Compound & Theory & Remark & φBn [eV] \\
\hline
Ag₃Sb–c-BN (110) interface & ML-r2SCAN with HSE06 band edges & this method failed a lab check & 2.23 \\
NbIr3 on Ga2AsSb(001) & ML-r2SCAN with HSE06 band edges & this method failed a lab check & 0.18 \\
VN–ZnO (0001) interface & ML-r2SCAN with HSE06 band edges & this method failed a lab check & -0.34 \\
RhTe–InAlAs₂ (110) interface & ML-r2SCAN with HSE06 band edges & this method failed a lab check & 0.67 \\
La₂Ni₃–c-BN (001) interface & ML-r2SCAN with HSE06 band edges & this method failed a lab check & 3.69 \\
Zr3Ir on O-terminated diamond(111) & ML-r2SCAN with HSE06 band edges & this method failed a lab check & 3.82 \\
Nb₃Sn–Ge (110) interface & ML-r2SCAN with HSE06 band edges & this method failed a lab check & 0.52 \\
RhTe₂–AlGaN₂ (10-10) interface & ML-r2SCAN with HSE06 band edges & this method failed a lab check & 2.20 \\